Neural-network predictions for known or invented materials (not first-principles results).

A Sr-for-Ag substitution in tetragonal AgIn2PSe2 (I-4m2) (under the most favorable growth conditions for the defect) was studied in ML-r²SCAN+rVV10 with HSE06 band edges (remark: further charges may be stable), where its formation energy E_f of the defect with charge +1 for a Fermi level at the top of the valence band equals 0.7 eV.
A H interstitial defect in tetragonal FSTb (P4/nmm) (under the most favorable growth conditions for the defect) was studied in ML-r²SCAN with HSE06 band edges (remark: further charges may be stable), where its formation energy E_f of the defect with charge +1 for a Fermi level at the top of the valence band equals 0.2 eV.
Within ML-r²SCAN with HSE06 band edges, a H interstitial defect in trigonal SiO2 (silica) (P3_221) (under the most favorable growth conditions for the defect) (remark: further charges may be stable) is found to have a formation energy E_f of the defect with charge +1 for a Fermi level at the top of the valence band of -2.1 eV.
Within ML-r²SCAN with HSE06 band edges, a Zr-for-Ac substitution in cubic Ac2O3 (actinium oxide) (Fd-3m) (under the most favorable growth conditions for the defect) (remark: further charges may be stable) is found to have a formation energy E_f of the defect with charge +1 for a Fermi level at the top of the valence band of -2.9 eV.
Sn on Rb's site in Rb3InSb2 (Ibam) (in the growth that favours it most) was studied in ML-r²SCAN with HSE06 band edges (remark: further charges may be stable), where its formation energy E_f of the defect with charge +1 for a Fermi level at the top of the valence band equals 0.4 eV.
Within ML-r²SCAN with HSE06 band edges, a H interstitial defect in NASICON-type As3Hf2NaO12 (under the most favorable growth conditions for the defect) (remark: further charges may be stable) is found to have a formation energy E_f of the defect with charge +1 for a Fermi level at the top of the valence band of -2.2 eV.
Within ML-r²SCAN+rVV10 with HSE06 band edges, interstitial Al in tetragonal Al3CdSb5 (I4_1/a) (under the most favorable growth conditions for the defect) (remark: further charges may be stable) is found to have a formation energy E_f of the defect with charge +1 for a Fermi level at the top of the valence band of 1.0 eV.
Within ML-r²SCAN with HSE06 band edges, a H-for-N substitution in cubic GaN (gallium nitride) (F-43m) (under the most favorable growth conditions for the defect) (remark: further charges may be stable) is found to have a formation energy E_f of the defect with charge +1 for a Fermi level at the top of the valence band of -0.2 eV.
Within ML-r²SCAN with HSE06 band edges, Cl on O's site in CaH2P2O7 (C2/c) (in the growth that favours it most) (remark: further charges may be stable) is found to have a formation energy E_f of the defect with charge +1 for a Fermi level at the top of the valence band of -1.8 eV.
A Ru-for-Y substitution in triclinic Gd4S6Se3Y2 (P-1) (under the most favorable growth conditions for the defect) was studied in ML-r²SCAN with HSE06 band edges (remark: further charges may be stable), where its formation energy E_f of the defect with charge +1 for a Fermi level at the top of the valence band equals 0.9 eV.
Within ML-r²SCAN with HSE06 band edges, an O-for-Se substitution in cubic BiRhSe (P2_13) (under the most favorable growth conditions for the defect) (remark: further charges may be stable) is found to have a formation energy E_f of the defect with charge +1 for a Fermi level at the top of the valence band of 1.8 eV.
Within ML-r²SCAN with HSE06 band edges, N on O's site in YPO4 (I41/amd) (in the growth that favours it most) (remark: further charges may be stable) is found to have a formation energy E_f of the defect with charge +1 for a Fermi level at the top of the valence band of 0.8 eV.
An As-for-Se substitution in orthorhombic CuRbSe4 (P2_12_12_1) (under the most favorable growth conditions for the defect) was studied in ML-r²SCAN+rVV10 with HSE06 band edges (remark: further charges may be stable), where its formation energy E_f of the defect with charge +1 for a Fermi level at the top of the valence band equals 0.6 eV.
A Hf-for-Sc substitution in monoclinic Sc2Si2O7 (scandium disilicate) (C2/m) (under the most favorable growth conditions for the defect) was studied in ML-r²SCAN with HSE06 band edges (remark: further charges may be stable), where its formation energy E_f of the defect with charge +1 for a Fermi level at the top of the valence band equals -4.0 eV.
Within ML-r²SCAN with HSE06 band edges, interstitial H in AlGeP (P3m1) (in the growth that favours it most) (remark: further charges may be stable) is found to have a formation energy E_f of the defect with charge +1 for a Fermi level at the top of the valence band of 1.3 eV.
Within ML-r²SCAN with HSE06 band edges, a Li-for-Mg substitution in trigonal As4BaMg5 (P-3m1) (under the most favorable growth conditions for the defect) (remark: further charges may be stable) is found to have a formation energy E_f of the defect with charge +1 for a Fermi level at the top of the valence band of 1.1 eV.
Sn on B's site in Sr6CaHf(BO3)6 (R-3) (in the growth that favours it most) was studied in ML-r²SCAN with HSE06 band edges (remark: further charges may be stable), where its formation energy E_f of the defect with charge +1 for a Fermi level at the top of the valence band equals -1.4 eV.
Within ML-r²SCAN with HSE06 band edges, F on Se's site in Mg3ZnSe4 (Pmmm) (in the growth that favours it most) (remark: further charges may be stable) is found to have a formation energy E_f of the defect with charge +1 for a Fermi level at the top of the valence band of -0.4 eV.
A N-for-O substitution in tetragonal KTcO4 (potassium pertechnetate) (I4_1/a) (under the most favorable growth conditions for the defect) was studied in ML-r²SCAN with HSE06 band edges (remark: further charges may be stable), where its formation energy E_f of the defect with charge +1 for a Fermi level at the top of the valence band equals 1.2 eV.
V on Y's site in YSc3O6 (Ia-3) (in the growth that favours it most) was studied in ML-r²SCAN with HSE06 band edges (remark: further charges may be stable), where its formation energy E_f of the defect with charge +1 for a Fermi level at the top of the valence band equals -2.3 eV.
A H interstitial defect in monoclinic Ga2O3 (gallium oxide) (C2/m) (under the most favorable growth conditions for the defect) was studied in ML-r²SCAN with HSE06 band edges (remark: further charges may be stable), where its formation energy E_f of the defect with charge +1 for a Fermi level at the top of the valence band equals -2.2 eV.
A Hf-for-La substitution in triclinic Al3LaO6 (P-1) (under the most favorable growth conditions for the defect) was studied in ML-r²SCAN with HSE06 band edges (remark: further charges may be stable), where its formation energy E_f of the defect with charge +1 for a Fermi level at the top of the valence band equals -2.7 eV.
Interstitial H in VO(PO4) (P21/c) (in the growth that favours it most) was studied in ML-r²SCAN with HSE06 band edges (remark: further charges may be stable), where its formation energy E_f of the defect with charge +1 for a Fermi level at the top of the valence band equals -2.0 eV.
Within ML-r²SCAN with HSE06 band edges, interstitial H in Ga2SiS (I-42d) (in the growth that favours it most) (remark: further charges may be stable) is found to have a formation energy E_f of the defect with charge +1 for a Fermi level at the top of the valence band of 0.5 eV.
An As-for-P substitution in tetragonal CdGe2P4Zn (I-4) (under the most favorable growth conditions for the defect) was studied in ML-r²SCAN with HSE06 band edges (remark: further charges may be stable), where its formation energy E_f of the defect with charge +1 for a Fermi level at the top of the valence band equals 0.4 eV.
Within ML-r²SCAN+rVV10 with HSE06 band edges, an Al-for-Mg substitution in rhombohedral MgSe2Zn (R3m) (under the most favorable growth conditions for the defect) (remark: further charges may be stable) is found to have a formation energy E_f of the defect with charge +1 for a Fermi level at the top of the valence band of -1.9 eV.
A Li-for-Hg substitution in orthorhombic HgSe2Zn (Pna2_1) (under the most favorable growth conditions for the defect) was studied in ML-r²SCAN+rVV10 with HSE06 band edges (remark: further charges may be stable), where its formation energy E_f of the defect with charge +1 for a Fermi level at the top of the valence band equals 1.1 eV.
Within ML-r²SCAN with HSE06 band edges, a F-for-S substitution in orthorhombic HgMg2S3 (Fdd2) (under the most favorable growth conditions for the defect) (remark: further charges may be stable) is found to have a formation energy E_f of the defect with charge +1 for a Fermi level at the top of the valence band of -0.4 eV.
Within ML-r²SCAN+rVV10 with HSE06 band edges, an As-on-Al antisite defect in tetragonal AlAs2Bi (I-42d) (under the most favorable growth conditions for the defect) (remark: further charges may be stable) is found to have a formation energy E_f of the defect with charge +1 for a Fermi level at the top of the valence band of 0.9 eV.
Within ML-r²SCAN with HSE06 band edges, a Te-for-Sb substitution in half-Heusler PtSbTm (under the most favorable growth conditions for the defect) (remark: further charges may be stable) is found to have a formation energy E_f of the defect with charge +1 for a Fermi level at the top of the valence band of 0.5 eV.
O vacancy in Rb5TaO5 (C2/m) (in the growth that favours it most) was studied in ML-r²SCAN with HSE06 band edges (remark: further charges may be stable), where its formation energy E_f of the defect with charge +1 for a Fermi level at the top of the valence band equals -1.5 eV.
Within ML-r²SCAN+rVV10 with HSE06 band edges, a Cr-for-Si substitution in orthorhombic CaLi2Se4Si (I222) (under the most favorable growth conditions for the defect) (remark: further charges may be stable) is found to have a formation energy E_f of the defect with charge +1 for a Fermi level at the top of the valence band of 0.5 eV.